Task: estimate the ML-r²SCAN+rVV10 result for CoAl2Se4 (P-42c) (at 300 K).
Answer: κ_lat without phonon-isotope scattering 10.9 W/m·K

Q: What does ML-r²SCAN+rVV10 give for Sr3SbBO3 (P63/mmc) (T = 300 K)?
A: The κ_lat without phonon-isotope scattering is 3.18 W/m·K.

Q: What does ML-r²SCAN+rVV10 give for beta-Zr2N2S?
A: The average lattice thermal conductivity κL at room temperature without isotope scattering (Boltzmann transport equation, r2SCAN) is 22.3 W/m·K.

Q: What does ML-r2SCAN give for CuAl3P2S2 (P-4m2)?
A: The average lattice thermal conductivity κL at room temperature without isotope scattering (Boltzmann transport equation, r2SCAN) is 10.8 W/m·K.

Task: estimate the ML-r2SCAN result for TiGa3HO5 (C2/m).
Answer: average lattice thermal conductivity κL at room temperature without isotope scattering (Boltzmann transport equation, r2SCAN) 11.2 W/m·K

Q: What does ML-r²SCAN+rVV10 give for GeAs2Se5 (P-1)?
A: The average lattice thermal conductivity κL at room temperature without isotope scattering (Boltzmann transport equation, r2SCAN) is 1.02 W/m·K.

Task: estimate the ML-r2SCAN result for Li2MgSnTe4 (I-4) (temperature: 300).
Answer: average lattice thermal conductivity κL at room temperature without isotope scattering (Boltzmann transport equation, r2SCAN) 3.6 W/m·K

Task: estimate the ML-r²SCAN+rVV10 result for Rb3InSb2 (Ibam) (temperature: 300).
Answer: average lattice thermal conductivity κL at room temperature without isotope scattering (Boltzmann transport equation, r2SCAN) 0.53 W/m·K

Q: What does ML-r²SCAN+rVV10 give for ScAs3S6 (R3) (T = 300 K)?
A: The κ_lat without phonon-isotope scattering is 1.96 W/m·K.

Q: What does ML-r2SCAN give for Al3VO7 (R3m) (T = 300 K)?
A: The κ_lat without phonon-isotope scattering is 9.0 W/m·K.

Task: estimate the ML-r2SCAN result for Fe2CdS4 (Pnma) (T = 300 K).
Answer: κ_lat without phonon-isotope scattering 2.50 W/m·K

Q: What does ML-r2SCAN give for Na2BiInS4 (P2/m) (T = 300 K)?
A: The κ_lat without phonon-isotope scattering is 1.75 W/m·K.

Task: estimate the ML-r2SCAN result for Ba24MnMo7O48 (P1) (at 300 K).
Answer: κ_lat without phonon-isotope scattering 1.08 W/m·K

Q: What does ML-r²SCAN+U give for Na2FeCl5 (C2/c) (T = 300 K)?
A: The κ_lat without phonon-isotope scattering is 0.64 W/m·K.

Q: What does ML-r2SCAN give for Sc3BiB3AsO12 (I41md) (T = 300 K)?
A: The κ_lat without phonon-isotope scattering is 2.81 W/m·K.

Q: What does ML-r2SCAN give for Sr3(AlO3)2 (I213)?
A: The average lattice thermal conductivity κL at room temperature without isotope scattering (Boltzmann transport equation, r2SCAN) is 1.81 W/m·K.

Q: What does ML-r2SCAN give for Sm2Zr2O7 (Pmmn) (T = 300 K)?
A: The κ_lat without phonon-isotope scattering is 2.13 W/m·K.

Q: What does ML-r2SCAN give for Mg2AgAlS4 (P42/mnm)?
A: The average lattice thermal conductivity κL at room temperature without isotope scattering (Boltzmann transport equation, r2SCAN) is 2.69 W/m·K.

Q: What does ML-r2SCAN give for Y2WO6 (Cmcm) (temperature: 300)?
A: The average lattice thermal conductivity κL at room temperature without isotope scattering (Boltzmann transport equation, r2SCAN) is 4.7 W/m·K.

Task: estimate the ML-r2SCAN result for K3Rb2Sb5O15 (P-3m1) (at 300 K).
Answer: κ_lat without phonon-isotope scattering 1.98 W/m·K

Q: What does ML-r2SCAN give for Y6Mg3Se8S4 (P-3) (T = 300 K)?
A: The κ_lat without phonon-isotope scattering is 1.95 W/m·K.

Task: estimate the ML-r²SCAN+rVV10 result for ordered Al0.5Ga0.5P (P21) (temperature: 300).
Answer: average lattice thermal conductivity κL at room temperature without isotope scattering (Boltzmann transport equation, r2SCAN) 41 W/m·K

Q: What does ML-r2SCAN give for FeP4 (C2221) (at 300 K)?
A: The κ_lat without phonon-isotope scattering is 36 W/m·K.

Task: estimate the ML-r2SCAN result for Ba3Mn2GeTe2O8 (P21/m) (T = 300 K).
Answer: κ_lat without phonon-isotope scattering 1.39 W/m·K